Approximate values: calculated results with some random noise added.

Approximate r2SCAN+rVV10 unrelaxed work of separation W_sep for the MoS2 monolayer/HfN(100) interface: 0.93 J m⁻².
Approximate r2SCAN+rVV10 with HSE06 band edges Ec(top layer) - Ec(bottom layer) for antimonene/In2Se3-tet bilayer: 0.39 eV.
Modelling the junction between InAs and InGaAs (In fraction 0.25), pseudomorphic on In0.5Al0.5As(001) with approximate HSE06 + SOC, one finds that the Ev(first layer) - Ev(second layer) is about 0.02 eV.
In the approximate HSE06 description of the vacancy-Ga pair (V_{Mg}–Ga_{Mg}) in rock-salt magnesium oxide, the Eb (positive = bound) for Ga_{Mg}⁺ + V_{Mg}⁻ ⇌ (Ga_{Mg}-V_{Mg})⁰ is 0.85 eV.
For diffusion of Te-site P via Te vacancies in cadmium telluride (F-43m, no. 216, zinc-blende, +1 charge state), we find the approximate r2SCAN energy at the top of the highest solute-atom jump to be about 1.81 eV.
For the Si0.5Ge0.5/Ge(001) heterojunction with F incorporated interstitially at the interface (0.78×10¹⁴ per cm²) (remark: the alloy is an ordered stand-in), the segregation energy from bulk Ge at the approximate r2SCAN level of theory is -0.2 eV.
With the approximate r2SCAN (VASP, relaxed) functional, the change in electron Schottky barrier height for Ga for Si in plane 3 (site 1, with 2 Ge and 2 Si as neighbours) at a contact of amorphous Ti0.50(Si,Ge)0.50 on Si0.5Ge0.5, sample 3 works out to about 0.28 eV.
The approximate r2SCAN value of the barrier to long-range migration in three dimensions for Ge hopping between interstitial positions in carbon (Fd-3m, no. 227, diamond-cubic, neutral, unpaired electrons: 2) (remark: If the spin changes on the way, to 0 unpaired electrons, the barrier in r2SCAN could be as low as 7.22 eV, or lower if opposite spins part; If the spin changes on the way, to 0 unpaired electrons, the barrier in HSE06 could be as low as 7.20 eV, or lower if opposite spins part) is about 7.80 eV.
Method: approximate r2SCAN; property: energy of the interstitial configuration in the interior of germanium, measured from the primary interface site; structure: interstitial chlorine at the interface of germanium grown on (001)-oriented Si0.25Ge0.75 (1.59×10¹⁴ per cm²) (remark: another sort of site lies lower; the alloy is an ordered stand-in); value: about 0.1 eV.
In the approximate r2SCAN description of Re migration by the vacancy mechanism in Ni (Fm-3m, fcc, on Ni's site, paired with a vacancy of Ni), the binding energy between a solute atom and a vacancy (positive if favourable) is 0.08 eV.
